LuScV2O8 (I-4m2) was studied in ML-r²SCAN, where its total (electronic + ionic) dielectric constant equals 16.6.
amorphous SiO2/HfO2 with a mixed-oxide dipole layer (50% Pb, 50% Sc) was studied in ML-r²SCAN (remark: a learned potential made the glass; this method failed a lab check; the HfO2 is largely crystalline), where its shift in threshold voltage equals -0.571 V.